{"formula": "InGeSe", "sg": "R-3m", "case": "neutral Se vacancy", "xc": "ML-r²SCAN", "total magnetic moment difference (cell with one vacancy minus perfect cell) [μB]": 0.00}
{"formula": "CuBr(110)/Bi2In4S9(100) interface", "xc": "ML-r2SCAN+rVV10 with HSE06 band edges", "conduction band offset of the film with respect to the substrate [eV]": 1.3}
{"formula": "Sc5Sn3 on AlGaN2(10-10)", "xc": "ML-r2SCAN with HSE06 band edges", "remark": "this method failed a lab check", "barrier height Φ_Bp [eV]": 2.6}
{"formula": "P-3m1 Sc2C(0001) on Pm-3m BaZrO3(110)", "xc": "ML-r2SCAN+rVV10", "minimum atom–atom distance between film and substrate [angstrom]": 2.1}
{"formula": "bismuth sulfide chloride", "sg": "Pnma, orthorhombic", "xc": "ML-r2SCAN+rVV10 and r2SCAN", "polaronic binding energy of a conduction electron [meV]": 49}
{"formula": "BaCoGe", "sg": "P4/nmm, tetragonal", "xc": "ML-r2SCAN+rVV10", "longitudinal sound velocity [km s⁻¹]": 2.9}
{"formula": "Ti5Ga", "sg": "Cmmm, orthorhombic", "xc": "ML-r²SCAN", "plasma frequency along the direction where it is lowest [eV]": 1.7}
{"formula": "Mo2CGe", "sg": "P63/mmc, hexagonal", "xc": "ML-r²SCAN", "daylight transmittance of a 10 nm film [%]": 25}
{"formula": "C6H13FO5", "sg": "P21, monoclinic", "xc": "ML-r2SCAN+rVV10", "phonon free energy F_ph(200 K) [meV per atom]": 201}
{"formula": "PrH3", "sg": "Fm-3m", "xc": "ML-r²SCAN", "ε_2 at 0.5 eV excluding the intraband (Drude) term": 9}
{"formula": "Gd2Ge2W5O22", "sg": "C2/m, monoclinic", "xc": "ML-r2SCAN+U, of the electrons alone, at long wavelengths", "optical anisotropy Δn": 0.06}
{"formula": "Al(001) on top of MgF2(110)", "xc": "ML-r2SCAN+rVV10", "equilibrium interface separation d_eq [angstrom]": 2.1}